Estimated by a model fitted to DFT

- HoTl(111) on top of Sr₃P₂O₈(0001): surrogate r²SCAN+rVV10 (remark: this method failed a lab check: work of separation) work of interfacial separation 1.36 J m⁻²
- RbH(110) on top of ZnRh₂O₄(100): surrogate r²SCAN+rVV10 work of interfacial separation 2.29 J m⁻²
- I41md NbP(101) on Cmcm Ta3N5(001): surrogate r²SCAN+rVV10 (remark: this method failed a lab check: work of separation) work of interfacial separation 2.14 J m⁻²
- Ti(0001) on Al-ended LiAlO2(101) (γ-LiAlO2 structure): surrogate r²SCAN+rVV10 (remark: this method failed a lab check: a work of adhesion's change between two substrates) work of separation (WoS) 2.57 J m⁻²
- Ag(100) on top of LaZn₅(0001): surrogate r²SCAN+rVV10 work of interfacial separation 2.29 J m⁻²
- Fm-3m YN(100) on Pnnm OsP2(010): surrogate r²SCAN+rVV10 work of interfacial separation 1.05 J m⁻²
- ErNiSb(110) on top of LiO(10-12): surrogate r²SCAN+rVV10 work of interfacial separation 3.2 J m⁻²
- SrNbO₃(010) on top of In(101): surrogate r²SCAN+rVV10 work of interfacial separation 1.16 J m⁻²
- Cu₂CdSnTe₄(101) on top of ScNiBi(110): surrogate r²SCAN+rVV10 work of interfacial separation 1.46 J m⁻²
- Ni(111) on OsB2(110) (ruthenium diboride structure): surrogate r²SCAN+rVV10 (remark: this method has passed no lab check, and failed one on pairs that react) work of separation (WoS) 4.12 J m⁻²
- Ag₂ZnSiS₄(010) on top of GdNbO₄(22-1): surrogate r²SCAN+rVV10 work of interfacial separation 0.96 J m⁻²
- Pm-3m CoGa(110) on Pm-3m YMg(110): surrogate r²SCAN+rVV10 work of interfacial separation 2.67 J m⁻²
- WB₂(0001) on top of ZrIr₃(100): surrogate r²SCAN+rVV10 work of interfacial separation 6.31 J m⁻²
- film of Pd(001) on MgF₂(100) (rutile type): surrogate r²SCAN+rVV10 (remark: this method failed a lab check: a work of adhesion's change between two substrates) work of separation (WoS) 0.45 J m⁻²
- Pt(110) on top of TaNi₂(001): surrogate r²SCAN+rVV10 work of interfacial separation 5.05 J m⁻²
- LaMg(110) on top of Au(110): surrogate r²SCAN+rVV10 work of interfacial separation 3.2 J m⁻²
- WB(112) on top of BaMg₂P₂(10-11): surrogate r²SCAN+rVV10 (remark: this method failed a lab check: work of separation) work of interfacial separation 1.34 J m⁻²
- Im-3m Fe(110) on R-3m Sr2NBr(10-14): surrogate r²SCAN+rVV10 (remark: this method failed a lab check: work of separation) work of interfacial separation 0.9 J m⁻²
- Pm-3m HoTl(110) on Fm-3m Mg2Sn(111): surrogate r²SCAN+rVV10 (remark: this method failed a lab check: work of separation) work of interfacial separation 1.21 J m⁻²
- Co₂FeAl(110) on top of Zr₅Te₄(100): surrogate r²SCAN+rVV10 work of interfacial separation 1.39 J m⁻²
- Ibam SiS2(110) on Fdd2 Ba3P4(010): surrogate r²SCAN+rVV10 work of interfacial separation 0.34 J m⁻²
- Na₂S(110) on top of BaSe(100): surrogate r²SCAN+rVV10 work of interfacial separation 0.37 J m⁻²
- Ir₃Ge₇(110) on top of PbF₂(111): surrogate r²SCAN+rVV10 (remark: this method failed a lab check: work of separation) work of interfacial separation 0.83 J m⁻²
- Ni(001) on Ca-ended CaZrO3(010) (orthorhombic perovskite structure): surrogate r²SCAN+rVV10 (remark: this method failed a lab check: a work of adhesion's change between two substrates) work of separation (WoS) 1.45 J m⁻²
- RhSi(110) on top of Ta₂Si(211): surrogate r²SCAN+rVV10 work of interfacial separation 3.55 J m⁻²
- RuAl₂(111) on top of ZnV₂O₆(001): surrogate r²SCAN+rVV10 work of interfacial separation 1.97 J m⁻²
- Ti₅Se₄(110) on top of Co₂AlSi₂(11-20): surrogate r²SCAN+rVV10 work of interfacial separation 1.5 J m⁻²
- TiAl(101) on top of BaZnF₄(110): surrogate r²SCAN+rVV10 (remark: this method failed a lab check: work of separation) work of interfacial separation 1.38 J m⁻²
- P21/m Nb2Se3(10-1) on R-3m BaGeF6(10-10): surrogate r²SCAN+rVV10 (remark: this method failed a lab check: work of separation) work of interfacial separation 0.31 J m⁻²
- WC(10-10) on top of TbAs(100): surrogate r²SCAN+rVV10 work of interfacial separation 2.26 J m⁻²
- PtCoO₂(01-12) on top of FeSi(110): surrogate r²SCAN+rVV10 (remark: this method failed a lab check: work of separation) work of interfacial separation 2.66 J m⁻²
- P42/nmc ZrO2(001) on I-42m Cu2ZnGeSe4(001): surrogate r²SCAN+rVV10 work of interfacial separation 0.42 J m⁻²